crystalline InC deposited on amorphous ZrO2
functional: ML-r²SCAN
remark: a learned potential made the glass; this method failed a lab check
metal gate effective work function: 3.96 eV